Properties predicted by machine learning for possibly hypothetical materials

Compound  Space group  Case  Functional  Remark  Result
Zr3SnO8  P-3m1  (11-21) surface  ML-DFT-r2SCAN  -  ionization energy 7.0 eV
orthorhombic Tb$_2$PtZn$_6$V$_4$  #65  -  ML-DFT-r2SCAN  -  room-temperature resistivity 83 μΩ·cm
cubic GaP(100) grown on orthorhombic SrCaSn(001)  -  -  ML-r²SCAN+rVV10 with HSE06 band edges  -  valence-band offset (GaP minus SrCaSn) -0.8 eV
amorphous Co58Fe29B13  -  -  ML-DFT-r2SCAN  a learned potential made the glass  material density 8.2 g/cm^3
double perovskite Sr$_2$CdTeO$_6$  -  migration of the Sr vacancy, ion charge: 2, path: the easiest  ML-r²SCAN on a learned potential's paths  -  E$_{mig}$ 2.7 eV
LiYCl4  Cm  -  ML-r²SCAN+rVV10  -  conduction-band effective mass 1.7 mₑ
amorphous Zr55La24Si15Lu6 oxide  -  -  ML-DFT-r2SCAN  a learned potential made the glass  static dielectric constant 20
monoclinic Yb$_5$Co$_4$Si$_{14}$  #14  -  ML-DFT-r2SCAN  -  formation energy per atom -0.6 eV atom⁻¹